Properties predicted by machine learning for possibly hypothetical materials (not first-principles results).

ML-r2SCAN+rVV10 with HSE06 band edges predicts that monolayer MoTe2 on Pb(110) (remark: this method failed a lab check) has an electron barrier of 0.42 eV.
ML-r2SCAN+rVV10 with HSE06 band edges gives titanium ditelluride/1L bismuth oxybromide (remark: this method failed a lab check) an electron barrier of 0.13 eV.
ML-r2SCAN+rVV10 with HSE06 band edges gives rhodium ditelluride/1L antimony telluride (remark: this method failed a lab check) an electron barrier of 0.24 eV.
ML-r2SCAN+rVV10 with HSE06 band edges gives titanium nitride (100)/1L palladium diselenide (remark: this method failed a lab check) an electron barrier of 0.66 eV.
ML-r2SCAN+rVV10 with HSE06 band edges predicts that monolayer SnSe on RuO2(110) (remark: this method failed a lab check) has an electron barrier of 0.99 eV.
ML-r2SCAN+rVV10 with HSE06 band edges predicts that osmium(10-10)/1L germanium selenide (remark: this method failed a lab check) has an electron barrier of 0.76 eV.
ML-r2SCAN+rVV10 with HSE06 band edges gives nickel disilicide (111)/1L arsenene (remark: this method failed a lab check) an electron barrier of 0.75 eV.
ML-r2SCAN+rVV10 with HSE06 band edges predicts that vanadium diselenide/1L MoSSe (S side down) (remark: this method failed a lab check) has an electron barrier of 0.77 eV.